# Surrogate-model predictions for known or invented materials (not calculations)

Task: estimate the ML-DFT-r2SCAN result for La3Ni2Au (P-3m1).
Answer: cohesive energy 4.45 eV/atom